Surrogate-model predictions for possibly hypothetical materials

the junction between SrZr0.75Ge0.25O3 and La0.5Y0.5ScO3, strained to LaGaO3 (001) was studied in an ML model of a dielectric-dependent hybrid + spin-orbit coupling (remark: this method failed a lab check), where its valence-band edge of SrZr0.75Ge0.25O3 above that of La0.5Y0.5ScO3 equals -0.53 eV. Within an ML model of a dielectric-dependent hybrid + spin-orbit coupling, the junction between LaSc0.5Lu0.5O3 and bismuth scandate, strained to AgNbO3 (001) (remark: this method failed a lab check) is found to have a valence-band edge of LaSc0.5Lu0.5O3 above that of BiScO3 of -0.57 eV. the junction between potassium niobate and silver tantalate, strained to PbHfO3 (001) was studied in an ML model of a dielectric-dependent hybrid + spin-orbit coupling (remark: this method failed a lab check), where its valence-band edge of KNbO3 above that of AgTaO3 equals -0.17 eV. β-Al0.75In0.5Ga0.75O3/β-Al1.5In0.5O3 on β-Ga2O3(001) was studied in an ML model of a dielectric-dependent hybrid + spin-orbit coupling (remark: this method failed a lab check), where its valence-band edge of β-Al0.75In0.5Ga0.75O3 above that of β-Al1.5In0.5O3 equals 0.37 eV. Within an ML model of a dielectric-dependent hybrid + spin-orbit coupling, the junction between β-(Al0.75Y0.25)2O3 and β-Al0.25In0.25Ga1.5O3, strained to β-Ga2O3 (010) (remark: this method failed a lab check) is found to have a valence-band edge of β-Al1.5Y0.5O3 above that of β-Al0.25In0.25Ga1.5O3 of -0.14 eV. BaTiO3/Ba0.5Sr0.5HfO3 on BiAl0.5Sc0.5O3(001) was studied in an ML model of a dielectric-dependent hybrid + spin-orbit coupling (remark: this method failed a lab check), where its valence-band edge of BaTiO3 above that of Ba0.5Sr0.5HfO3 equals 0.75 eV. β-Al0.75In0.25GaO3/β-Al1.5In0.5O3 on β-Ga2O3(−201) was studied in an ML model of a dielectric-dependent hybrid + spin-orbit coupling (remark: this method failed a lab check), where its valence-band edge of β-Al0.75In0.25GaO3 above that of β-Al1.5In0.5O3 equals 0.09 eV. the junction between β-Al0.75In0.25GaO3 and β-(Al0.375Ga0.625)2O3, strained to β-Al0.75In0.5Ga0.75O3 (010) was studied in an ML model of a dielectric-dependent hybrid + spin-orbit coupling (remark: this method failed a lab check), where its valence-band edge of β-Al0.75In0.25GaO3 above that of β-Al0.75Ga1.25O3 equals -0.02 eV. the junction between potassium niobate and strontium zirconate, strained to SrTiO3 (001) was studied in an ML model of a dielectric-dependent hybrid + spin-orbit coupling (remark: this method failed a lab check), where its valence-band edge of KNbO3 above that of SrZrO3 equals 0.34 eV. Within an ML model of a dielectric-dependent hybrid + spin-orbit coupling, the junction between strontium germanate and potassium niobate, strained to SrZr0.75Ti0.25O3 (001) (remark: this method failed a lab check) is found to have a valence-band edge of SrGeO3 above that of KNbO3 of 0.13 eV. the junction between SrHf0.5Ti0.5O3 and lanthanum scandate, strained to SrSnO3 (001) was studied in an ML model of a dielectric-dependent hybrid + spin-orbit coupling (remark: this method failed a lab check), where its valence-band edge of SrHf0.5Ti0.5O3 above that of LaScO3 equals -0.11 eV. Within an ML model of a dielectric-dependent hybrid + spin-orbit coupling, the junction between β-Al0.5In0.5GaO3 and β-AlGaO3, strained to β-AlInO3 (−201) (remark: this method failed a lab check) is found to have a valence-band edge of β-Al0.5In0.5GaO3 above that of β-AlGaO3 of 0.46 eV. Within an ML model of a dielectric-dependent hybrid + spin-orbit coupling, the junction between PbHf0.75Sn0.25O3 and Na0.5Ag0.5TaO3, strained to PbSnO3 (001) (remark: this method failed a lab check) is found to have a valence-band edge of PbHf0.75Sn0.25O3 above that of Na0.5Ag0.5TaO3 of 0.32 eV. the junction between β-Ga2O3 and β-(Al0.75Ga0.25)2O3, strained to β-Ga2O3 (001) was studied in an ML model of a dielectric-dependent hybrid + spin-orbit coupling (remark: this method failed a lab check), where its valence-band edge of β-Ga2O3 above that of β-Al1.5Ga0.5O3 equals 0.28 eV. Within an ML model of a dielectric-dependent hybrid + spin-orbit coupling, β-Al0.25In0.25Ga1.5O3/β-Al1.5In0.5O3 on β-Al0.25Ga1.75O3(−201) (remark: this method failed a lab check) is found to have a valence-band edge of β-Al0.25In0.25Ga1.5O3 above that of β-Al1.5In0.5O3 of 0.17 eV. Within an ML model of a dielectric-dependent hybrid + spin-orbit coupling, the junction between β-AlScO3 and β-(Al0.375Ga0.625)2O3, strained to β-Al0.25Ga1.75O3 (001) (remark: this method failed a lab check) is found to have a valence-band edge of β-AlScO3 above that of β-Al0.75Ga1.25O3 of -0.05 eV.